Surrogate-model predictions

Within ML-estimated r2SCAN+rVV10, the Au (001)/TaB (111) (CrB type) interface (remark: this method has passed no lab check, and failed one on pairs that react) is found to have a reversible work per unit area to separate the interface into two free surfaces of 3.3 J/m^2.

LaTe (100) with a VN (100) overlayer was studied in ML-estimated r2SCAN+rVV10, where its work per unit area to separate the interface into two free surfaces equals 1.27 J/m^2.

I4/mmm Ba4As2O(001) on Fm-3m RbCl(100) was studied in ML-estimated r2SCAN+rVV10, where its work per unit area to separate the interface into two free surfaces equals 0.33 J/m^2.

Mg<sub>3</sub>Sb<sub>2</sub> (10-11) with a Pd<sub>7</sub>Se<sub>4</sub> (010) overlayer was studied in ML-estimated r2SCAN+rVV10 (remark: this method failed a lab check: work of separation), where its work per unit area to separate the interface into two free surfaces equals 1.72 J/m^2.

Within ML-estimated r2SCAN+rVV10, Rh (100) with a Na (110) overlayer is found to have a work per unit area to separate the interface into two free surfaces of 1.8 J/m^2.

YNiSb (110) with a SrMg<sub>2</sub>N<sub>2</sub> (0001) overlayer was studied in ML-estimated r2SCAN+rVV10, where its work per unit area to separate the interface into two free surfaces equals 1.41 J/m^2.

Within ML-estimated r2SCAN+rVV10, VP (10-10) with a TiB (101) overlayer is found to have a work per unit area to separate the interface into two free surfaces of 3.51 J/m^2.

Nb<sub>3</sub>B<sub>4</sub> (001) with a Pd<sub>3</sub>Sn (110) overlayer was studied in ML-estimated r2SCAN+rVV10, where its work per unit area to separate the interface into two free surfaces equals 4.12 J/m^2.